The following values are all machine-learning estimates of the named functional's results, rather than calculations or measurements. Some random noise has been added.

Turning to the (P_O + Cu_i) complex in Cu2O (Pn-3m, #224), the surrogate HSE06 pair binding energy (neutral defects, positive = bound) amounts to 1.99 eV.
Based on surrogate HSE06, the binding energy of the complex (positive if bound) for neutral defects for a vacancy of Ga next to interstitial Mo in zinc-blende GaSb (F-43m) is estimated at 2.3 eV.
Within the surrogate HSE06 approximation, the binding energy (positive if they attract) (between neutral defects) for the Zr–Ni complex (Zr_i–Ni_Al) in rhombohedral LaAlO3 (R-3c) takes the value 7.42 eV.
System: Cl on C's site next to interstitial O in 3C-SiC (F-43m); functional: surrogate HSE06; association energy (neutral defects, > 0 is attractive): 2.28 eV.
Based on surrogate HSE06, the binding energy (neutral defects, isolated defects minus complex) for Co on the Al site paired with Re on the Al site in 2H-AlN is estimated at 1.72 eV.
Note that the surrogate HSE06 binding energy E_b for neutral defects (energy released on pairing) for P_{N}-Cu_{i} in boron nitride (F-43m) is 1.4 eV.
The surrogate HSE06 functional places the binding energy (positive if they attract) (between neutral defects) for interstitial Al next to interstitial Pd in beta-Si3N4 (P63/m) at 2.16 eV.
The surrogate HSE06 functional places the binding energy E_b for neutral pair from neutral constituents (> 0 is attractive) for O-site C complexed with Y-site Cu in cubic yttrium sesquioxide (#206) at about 3.0 eV.
In the surrogate HSE06 description of the first-neighbour pair formed by N at a site normally held by Mo and an adsorbed Na atom in 1L MoTe2, the binding energy (neutral pair relative to its separate neutral parts, positive if bound) is 2.0 eV.
The surrogate HSE06 data give the binding energy for neutral defects (positive = bound) for a complex of a Pt-on-Sn substitution and H in an interstitial position in rutile O₂Sn as 2.30 eV.
The surrogate HSE06 functional places the E_bind for neutral pair from neutral constituents (positive means attraction) for a vacancy of N next to Br on N's site in wurtzite AlN (P63mc) at about 1.62 eV.
Density functional theory with surrogate HSE06 puts the binding energy of the complex (neutral defects, positive = bound) for a carbon–gold defect pair (C_i–Au_i) in 3C-silicon carbide (F-43m, No. 216) at 1.4 eV.
For the carbon-palladium pair (C_{O}–Pd_{Al}) in θ-aluminum oxide, the association energy (energy released on pairing) for neutral pair from neutral constituents expected from surrogate HSE06 is 1.2 eV.
The surrogate HSE06 E_bind (neutral pair from neutral constituents, isolated defects minus complex) for Te on O's site next to interstitial O in rutile GeO2 (P42/mnm) is 1.2 eV.
